Neural-network predictions for materials that may not exist

ML-r2SCAN+rVV10 run on BiNa₂K₄P (P-6m2), single P ↔ Na site swap, charge: 0 finished: total energy change on exchanging the positions of two nearby atoms = 1.70 eV
ML-r2SCAN with HSE06 band edges run on MnSi in contact with β-Ga₂O₃(100) (remark: this method failed a lab check) finished: Schottky barrier height for electrons = 0.24 eV